Estimates for ideal, clean interfaces

estimated r2SCAN+rVV10 gives GeO₂(100) (P4₂/mnm) grown on KMgF₃(110) (Pm-3m) an ideal work of separation of 0.34 J/m^2.